Machine-learning estimates, not calculations

Formula; Method; Remark; Result
tetragonal NbPd3(101) grown on tetragonal SnO2(100); surrogate r2SCAN+rVV10; this method failed a lab check: work of separation; work of separation per unit area 3.49 J/m^2
La(001) deposited on TaN-terminated TaN(11−21) (ε-TaN type); surrogate r2SCAN+rVV10; this method has passed no lab check, and failed one on pairs that react; interface separation energy 2.91 J/m^2
cubic CoAl(110) grown on orthorhombic LaYO3(100); surrogate r2SCAN+rVV10; this method failed a lab check: work of separation; work of separation per unit area 1.46 J/m^2
B2 HoRh(110) grown on trirutile ZnSb2O6(101); surrogate r2SCAN+rVV10; this method failed a lab check: work of separation; work of separation per unit area 3.71 J/m^2
cubic NiMnSb(110) grown on loellingite FeAs2(101); surrogate r2SCAN+rVV10; this method failed a lab check: work of separation; work of separation per unit area 2.14 J/m^2
C2/m TiO(001) on P21/m HfS3(001); surrogate r2SCAN+rVV10; this method failed a lab check: work of separation; work of separation per unit area 1.98 J/m^2
cubic Fe(111) grown on orthorhombic W2C(010); surrogate r2SCAN+rVV10; -; work of separation per unit area 5.29 J/m^2
Sb(0001) deposited on rock salt-type VN(110); surrogate r2SCAN+rVV10; this method has passed no lab check, and failed one on pairs that react; interface separation energy 1.26 J/m^2
hexagonal NbB2(10-11) grown on hexagonal Ru(0001); surrogate r2SCAN+rVV10; -; work of separation per unit area 4.22 J/m^2
C15 LuIr2(100) grown on tetragonal Zr3Si(110); surrogate r2SCAN+rVV10; -; work of separation per unit area 4.4 J/m^2
P-62m TaN(10-10) on Fm-3m Co(111); surrogate r2SCAN+rVV10; -; work of separation per unit area 3.85 J/m^2
P63/mmc Pt2Si3(0001) on Pmmn TaNi3(100); surrogate r2SCAN+rVV10; -; work of separation per unit area 3.91 J/m^2
TaN(10-10) (P-6m2) grown on cubic SrF2(111); surrogate r2SCAN+rVV10; this method failed a lab check: work of separation; work of separation per unit area 0.47 J/m^2
P4/mmm Ba2Nb5O9(001) on R-3m Ge4As2Te7(0001); surrogate r2SCAN+rVV10; this method failed a lab check: work of separation; work of separation per unit area 0.92 J/m^2
L10 NbIr(110) grown on orthorhombic Sb2Se3(101); surrogate r2SCAN+rVV10; this method failed a lab check: work of separation; work of separation per unit area 2.28 J/m^2
cubic Ge(111) grown on tetragonal TlInTe2(110); surrogate r2SCAN+rVV10; -; work of separation per unit area 1.17 J/m^2
Pm-3m YAg(100) on P63mc Ru7B3(10-10); surrogate r2SCAN+rVV10; -; work of separation per unit area 4.6 J/m^2
MAX-phase Zr2InN(0001) grown on cubic CuI(110); surrogate r2SCAN+rVV10; this method failed a lab check: work of separation; work of separation per unit area 1.89 J/m^2
α-MoB(001) grown on rhombohedral Sr2NI(10-14); surrogate r2SCAN+rVV10; this method failed a lab check: work of separation; work of separation per unit area 1.19 J/m^2
P4/mbm V3B2(201) on F-43m Li2AgSb(110); surrogate r2SCAN+rVV10; this method failed a lab check: work of separation; work of separation per unit area 2.13 J/m^2
Immm CsS(011) on R3m BaTiO3(11-20); surrogate r2SCAN+rVV10; -; work of separation per unit area 0.46 J/m^2
orthorhombic InVO4(010) grown on tetragonal GeO2(100); surrogate r2SCAN+rVV10; -; work of separation per unit area 0.77 J/m^2
Pm-3m NbIr3(100) on Pnma Sb2Se3(100); surrogate r2SCAN+rVV10; this method failed a lab check: work of separation; work of separation per unit area 2.86 J/m^2
P42/mbc SeO2(100) on P-3m1 SnS2(0001); surrogate r2SCAN+rVV10; -; work of separation per unit area 0.18 J/m^2